Estimated by a model fitted to DFT

With ML-predicted r2SCAN+rVV10, we obtain for a fcc Pb (100)/cubic CsAu (110) junction (remark: this method failed a lab check: work of separation) a work per unit area to separate the interface into two free surfaces of 0.7 J m⁻².
Calculations on an orthorhombic NiGe (001)/chalcopyrite MgGeAs₂ (110) junction with ML-predicted r2SCAN+rVV10 (remark: this method failed a lab check: work of separation) yield a work per unit area to separate the interface into two free surfaces of 1.2 J m⁻².
Calculations on a cubic Nb₃Ge (110)/trigonal SiO₂ (101̄0) junction with ML-predicted r2SCAN+rVV10 (remark: this method failed a lab check: work of separation) yield a work per unit area to separate the interface into two free surfaces of 3.2 J m⁻².
Calculations on a hexagonal La (0001)/rhombohedral Cs₂O (0001) junction with ML-predicted r2SCAN+rVV10 (remark: this method failed a lab check: work of separation) yield a work per unit area to separate the interface into two free surfaces of 0.3 J m⁻².
Calculations on Al3Sc(111) on TiB(210) (FeB structure) with ML-predicted r2SCAN+rVV10 (remark: this method has passed no lab check, and failed one on pairs that react) yield a reversible work per unit area to separate the interface into two free surfaces of 3.4 J m⁻².
Calculations on an orthorhombic Ti₉Se₂ (010)/orthorhombic antiperovskite Sr₃SiO (100) junction with ML-predicted r2SCAN+rVV10 (remark: this method failed a lab check: work of separation) yield a work per unit area to separate the interface into two free surfaces of 1.5 J m⁻².
With ML-predicted r2SCAN+rVV10, we obtain for a tetragonal Mo₂B (101)/cubic LiI (111) junction (remark: this method failed a lab check: work of separation) a work per unit area to separate the interface into two free surfaces of 1 J m⁻².
With ML-predicted r2SCAN+rVV10, we obtain for a cubic FeCo (110)/tetragonal CuInS₂ (101) junction (remark: this method failed a lab check: work of separation) a work per unit area to separate the interface into two free surfaces of 2.1 J m⁻².
Calculations on a fcc Pt (111)/C40 TaGe₂ (101̄0) junction with ML-predicted r2SCAN+rVV10 yield a work per unit area to separate the interface into two free surfaces of 4 J m⁻².
With ML-predicted r2SCAN+rVV10, we obtain for an orthorhombic NbB (111)/L12 Ni₃Si (111) junction a work per unit area to separate the interface into two free surfaces of 4.5 J m⁻².
With ML-predicted r2SCAN+rVV10, we obtain for Pm-3m VIr3(111) on Fm-3m Ca(100) a work per unit area to separate the interface into two free surfaces of 2.7 J m⁻².
Calculations on a tetragonal Ta₃B₂ (110)/tetragonal SrAu₂O₄ (112) junction with ML-predicted r2SCAN+rVV10 (remark: this method failed a lab check: work of separation) yield a work per unit area to separate the interface into two free surfaces of 6.1 J m⁻².
Calculations on a hexagonal TiB₂ (0001)/rock-salt KF (100) junction with ML-predicted r2SCAN+rVV10 (remark: this method failed a lab check: work of separation) yield a work per unit area to separate the interface into two free surfaces of 0.5 J m⁻².
Calculations on an orthorhombic Mo₂C (010)/tetragonal Nb₃Si₂ (110) junction with ML-predicted r2SCAN+rVV10 yield a work per unit area to separate the interface into two free surfaces of 4.9 J m⁻².
Calculations on a hexagonal Be (0001)/fcc Cu (100) junction with ML-predicted r2SCAN+rVV10 yield a work per unit area to separate the interface into two free surfaces of 3.4 J m⁻².
Calculations on an orthorhombic TiSi (210)/orthorhombic MgSiN₂ (100) junction with ML-predicted r2SCAN+rVV10 (remark: this method failed a lab check: work of separation) yield a work per unit area to separate the interface into two free surfaces of 1.8 J m⁻².
Calculations on a hexagonal CuAlO₂ (101̄0)/tetragonal CdSiAs₂ (110) junction with ML-predicted r2SCAN+rVV10 yield a work per unit area to separate the interface into two free surfaces of 0.6 J m⁻².
With ML-predicted r2SCAN+rVV10, we obtain for a hexagonal AlB₂ (101̄1)/C49 ZrSi₂ (021) junction a work per unit area to separate the interface into two free surfaces of 2.1 J m⁻².
With ML-predicted r2SCAN+rVV10, we obtain for an orthorhombic CrB (010)/tetragonal SrHCl (001) junction (remark: this method failed a lab check: work of separation) a work per unit area to separate the interface into two free surfaces of 0.8 J m⁻².
Calculations on I4/mmm Ca4Sb2O(001) on Fm-3m Cs2SnCl6(100) with ML-predicted r2SCAN+rVV10 yield a work per unit area to separate the interface into two free surfaces of 0.2 J m⁻².
With ML-predicted r2SCAN+rVV10, we obtain for a rhombohedral AlF₃ (011̄2)/MoSi2-type OsAl₂ (101) junction a work per unit area to separate the interface into two free surfaces of 0.6 J m⁻².
Calculations on R-3 CaMgC2O6(10-14) on Pna21 BeSiN2(010) with ML-predicted r2SCAN+rVV10 yield a work per unit area to separate the interface into two free surfaces of 0.8 J m⁻².
With ML-predicted r2SCAN+rVV10, we obtain for V(110) on C-ended Ti3AlC(111) (antiperovskite structure) (remark: this method has passed no lab check, and failed one on pairs that react) a reversible work per unit area to separate the interface into two free surfaces of 5.5 J m⁻².
Calculations on Pnma NiSi(011) on Im-3m Mo(110) with ML-predicted r2SCAN+rVV10 yield a work per unit area to separate the interface into two free surfaces of 4 J m⁻².